Rough figures, taken from calculations and perturbed at random.

When a V_Sb-Zn_Ga pair in gallium(III) antimonide is treated with approximate HSE06, the metastable charge-state transition level (2+/+) referenced to the VBM is 0.68 eV.
The valence band step from TiO2 to AlGaAs2 for the AlGaAs2(001) [zincblende (100)]/TiO2(100) (P42/mnm) heterointerface, according to approximate r²SCAN+rVV10 with HSE06 band edges, is about 2.8 eV.
Using approximate HSE06, we find that the migration barrier in the (0 0 1) plane for Ru_i diffusion in yttrium oxide fluoride (R-3m, rhombohedral, 1+ charge state, unpaired electrons: 1) (remark: The lowest form's or the saddle's largest moves, in the smaller cell and then in HSE06, add up to over 0.8 Å, so HSE06's value is less sure) is about 3.4 eV.
The approximate r²SCAN value of the migration energy (Em) for three-dimensional transport for In migration by the vacancy mechanism in BAs (F-43m, zinc-blende, on B's site, paired with a vacancy of B, charge -3) (remark: The r2SCAN search in 216 sites also met a path whose top is at only about 3.4 eV) is 4.14 eV.
Using approximate r²SCAN (VASP, relaxed), we find that the electron injection barrier shift for the In dopant occupying Si site 1 in layer 2 of an amorphous Ti0.33(Si,Ge)0.67 contact to Si0.5Ge0.5 (1 Ge and 3 Si nearest neighbors, sample 4) is 0.04 eV.
The metastable acceptor ionization energy (0/-) for a H_i-Ge_Al pair in aluminium nitride, according to approximate HSE06, is 5.5 eV.
The approximate r²SCAN+rVV10 with HSE06 band edges data give the Schottky barrier height for holes for Ni2In3(0001)/Sb2Te3(0001) (remark: this method failed a lab check: a barrier's change between two metals on one substrate) as 0.5 eV.
If you need the charge-state transition level (-/2-) referenced to the VBM for a Mg_Hf-C_O pair in o-hafnium dioxide (Pca21) (remark: C_O–Mg_Hf(-2) has rearranged away from the named sites; the host may rearrange around C_O–Mg_Hf(-2)), approximate PBE0 gives about 3.9 eV.
In the approximate r²SCAN description of an O_i-H_i pair in zinc-blende Si0.5Ge0.5 (ordered alloy), the metastable charge-state transition level (+/0) referenced to the VBM is 0.4 eV.
The short answer is that the approximate r²SCAN migration barrier along [0 1 0] for K_i diffusion in yttrium(III) fluoride (Pnma, orthorhombic, 1+ charge state) is 0.42 eV.
Note on a F_i-C_Si pair in 4H-carborundum (P63mc) (remark: C_Si–F_i can rearrange into a lower defect): binding energy Eb for C_Si⁰ + F_i⁻ ⇌ (C_Si–F_i)⁻ (positive if bound) with approximate r²SCAN is about -0.08 eV.
